Estimated by a model fitted to DFT

C [Fd-3m], Ti migration by the interstitial mechanism, diamond-cubic, charge +1
functional: estimated r²SCAN
migration barrier: 2.03 eV